Compound; Method; Remark; Dens. [g/cm³]
melt-quenched amorphous titanium-gallium-selenium (37 at.% Ti, 3 at.% Ga and 60 at.% Se); ML-r2SCAN+rVV10; a learned potential made the glass; 4.52
melt-quenched amorphous iridium-iron-nitrogen (63 at.% Ir, 2 at.% Fe and 35 at.% N); ML-r2SCAN; a learned potential made the glass; 14.05
amorphous Fe39B41Si20; ML-r2SCAN; a learned potential made the glass; 5.87
melt-quenched amorphous Ga/In/Sn-doped ZnO (8 cation % Ga, 8 cation % In and 3 cation % Sn); ML-r2SCAN+rVV10; a learned potential made the glass; 5.71
melt-quenched amorphous Ta-Hf-Al-O (cation ratio Ta:Hf:Al = 52:29:19); ML-r2SCAN+rVV10; a learned potential made the glass; 7.54
melt-quenched amorphous Ge-Mg-O (cation ratio Ge:Mg = 52:48); ML-r2SCAN+rVV10; a learned potential made the glass; 4.01
melt-quenched amorphous P-doped SiO2 (3 cation % P); ML-r2SCAN+rVV10; a learned potential made the glass; 2.22
amorphous In46Mg29Zn16P9 oxide; ML-r2SCAN+rVV10; a learned potential made the glass; 5.39
melt-quenched amorphous Si-P-B-Sc-O (cation ratio Si:P:B:Sc = 62:17:12:9); ML-r2SCAN+rVV10; a learned potential made the glass; 2.32
melt-quenched amorphous Ga-Ge-O (cation ratio Ga:Ge = 73:27); ML-r2SCAN+rVV10; a learned potential made the glass; 4.96
melt-quenched amorphous Si23.5Y7.2P5.6Ca3.6O30.1N30.1; ML-r2SCAN+rVV10; a learned potential made the glass; 3.34
amorphous Al61Fe39 oxynitride with 38% N; ML-r2SCAN+rVV10; a learned potential made the glass; 3.87
melt-quenched amorphous Sn-Ga-Al-O (cation ratio Sn:Ga:Al = 52:34:14); ML-r2SCAN+rVV10; a learned potential made the glass; 5.86
amorphous nickel-aluminum-phosphorus (78 at.% Ni, 11 at.% Al and 11 at.% P); ML-r2SCAN; a learned potential made the glass; 7.89
melt-quenched amorphous In-Si-Ge-O (cation ratio In:Si:Ge = 61:25:14); ML-r2SCAN+rVV10; a learned potential made the glass; 5.40
amorphous zirconium-titanium-cobalt-silicon (53 at.% Zr, 17 at.% Ti, 6 at.% Co and 24 at.% Si); ML-r2SCAN; a learned potential made the glass; 5.83
amorphous Si53Nb23Ge19Mg5 oxide; ML-r2SCAN+rVV10; a learned potential made the glass; 3.03
melt-quenched amorphous Zn-Al-P-O (cation ratio Zn:Al:P = 47:41:12); ML-r2SCAN+rVV10; a learned potential made the glass; 3.96
melt-quenched amorphous Si-doped WO3 (10 cation % Si); ML-r2SCAN+rVV10; a learned potential made the glass; 5.09
melt-quenched amorphous Hf/K/B-doped Nb2O5 (12 cation % Hf, 5 cation % K and 4 cation % B); ML-r2SCAN+rVV10; a learned potential made the glass; 4.59
amorphous molybdenum-titanium-silicon (83 at.% Mo, 14 at.% Ti and 3 at.% Si); ML-r2SCAN; a learned potential made the glass; 9.03
melt-quenched amorphous La18.9Zr13.7Al10.3O29.1N28; ML-r2SCAN+rVV10; a learned potential made the glass; 5.44
amorphous Co57Ti43 oxide; ML-r2SCAN+rVV10; a learned potential made the glass; 4.71
amorphous Ti90Al7La3 oxynitride with 50% N; ML-r2SCAN+rVV10; a learned potential made the glass; 4.23
melt-quenched amorphous calcium-boron (31 at.% Ca and 69 at.% B); ML-r2SCAN; a learned potential made the glass; 2.66
amorphous iron-niobium-zirconium-phosphorus (80 at.% Fe, 7 at.% Nb, 4 at.% Zr and 9 at.% P); ML-r2SCAN; a learned potential made the glass; 7.48
amorphous In27W11Se62; ML-r2SCAN+rVV10; a learned potential made the glass; 5.90
melt-quenched amorphous Zr-Ta-P-O (cation ratio Zr:Ta:P = 41:37:22); ML-r2SCAN+rVV10; a learned potential made the glass; 5.56
amorphous Sn49Zn25In22Hf4 oxide; ML-r2SCAN+rVV10; a learned potential made the glass; 6.64
melt-quenched amorphous Ge/Li-doped CaO (18 cation % Ge and 6 cation % Li); ML-r2SCAN+rVV10; a learned potential made the glass; 3.33
melt-quenched amorphous Si/Bi-doped HfO2 (7 cation % Si and 6 cation % Bi); ML-r2SCAN+rVV10; a learned potential made the glass; 8.99
melt-quenched amorphous Nb-Sc-Al-O (cation ratio Nb:Sc:Al = 48:45:7); ML-r2SCAN+rVV10; a learned potential made the glass; 4.31